Compound, Space group, Functional, Formation energy [eV/atom]
Ba2ZnCuF9, "Pnma, no. 62", ML-r2SCAN meta-GGA, -3.07